Estimates for ideal, clean interfaces

[ML-r²SCAN+rVV10] Fm-3m Au(110) on R-3m Ba3As2O8(0001) (remark: this method failed a lab check: work of separation): work of separation = 0.5 J/m2
[ML-r²SCAN+rVV10] PrH₂(110) grown on La₂Zr₂O₇(110) (remark: this method failed a lab check: work of separation): work of separation = 1.1 J/m2
[ML-r²SCAN+rVV10] Fm-3m ScSb(100) on F-43m InAs(100) (remark: this method failed a lab check: work of separation): work of separation = 1.2 J/m2
[ML-r²SCAN+rVV10] InBi(102) grown on AgGaTe₂(110) (remark: this method failed a lab check: work of separation): work of separation = 0.4 J/m2